Crystal	Method	Remark	Mean bond length [angstrom]
amorphous Sn-Ge-Zn-Ga-O (cation ratio Sn:Ge:Zn:Ga = 43:37:12:8)	ML-r²SCAN+rVV10	a learned potential made the glass	1.959
amorphous tantalum-nitrogen (44 at.% Ta and 56 at.% N, ρ = 2.151 g/cm³)	ML-r²SCAN+rVV10	a learned potential made the glass	2.005
amorphous antimony-tellurium-sulfur (25 at.% Sb, 38 at.% Te and 37 at.% S)	ML-r²SCAN+rVV10	a learned potential made the glass	2.628
amorphous La-Y-Ba-O (cation ratio La:Y:Ba = 71:16:13)	ML-r²SCAN+rVV10	a learned potential made the glass	2.456
amorphous germanium-arsenic-selenium (37 at.% Ge, 33 at.% As and 30 at.% Se)	ML-r²SCAN+rVV10	a learned potential made the glass	2.463
amorphous Ta-Ti-Ge-O (cation ratio Ta:Ti:Ge = 65:29:6)	ML-r²SCAN+rVV10	a learned potential made the glass	1.938
zirconium-niobium-nickel glass (75 at.% Zr, 15 at.% Nb and 10 at.% Ni)	ML-DFT (r2SCAN)	a learned potential made the glass	3.127
amorphous copper-silicon-hydrogen (8 at.% Cu, 72 at.% Si and 20 at.% H, ρ = 2.219 g/cm³)	ML-r²SCAN+rVV10	a learned potential made the glass	2.326
cobalt-bismuth-phosphorus glass (65 at.% Co, 15 at.% Bi and 20 at.% P)	ML-DFT (r2SCAN)	a learned potential made the glass	2.570
cobalt-yttrium-calcium-titanium glass (61 at.% Co, 17 at.% Y, 16 at.% Ca and 6 at.% Ti)	ML-DFT (r2SCAN)	a learned potential made the glass	2.955
iron-zirconium-boron glass (75 at.% Fe, 7 at.% Zr and 18 at.% B)	ML-DFT (r2SCAN)	a learned potential made the glass	2.533
amorphous arsenic-tellurium-sulfur (74 at.% As, 15 at.% Te and 11 at.% S)	ML-r²SCAN+rVV10	a learned potential made the glass	2.496